However they are worded, all statements below give machine-learned estimates of the named method's results, not calculations or measurements. Some random noise has been added.

Question: For an interstitial Fe atom as a nearest neighbour of the O interstitial in Ge (Fd-3m), what is the binding energy (cost of moving the two defects far apart, all species neutral) in surrogate HSE06? Answer: 0.75 eV.
For the pair binding energy (neutral charge states, negative if unbound) for germanium with one Br atom in place of a host Ge atom sitting right next to an interstitial S atom, the surrogate HSE06 value is 2.4 eV.
We consider the nearest-neighbour pair of the H interstitial and Na at a site normally held by Si in silicon, for which the surrogate HSE06 binding energy (neutral pair relative to its separate neutral parts, positive if bound) is about 2.32 eV.
The predicted binding energy (drop in energy from two distant neutral defects to one neutral pair) for a defect pair in silicon with substitutional Cu on the Si site next to Nb at an interstitial site, using surrogate HSE06, is 2.2 eV.
Result for an interstitial Ni atom added to the dopant-decorated vacancy P4V in Si, surrogate HSE06 level, neutral-interstitial binding energy: about 3.2 eV.
The surrogate HSE06 result for the neutral-pair binding energy of an interstitial Na atom next to a substitutional Ti atom in Si is 1.0 eV.
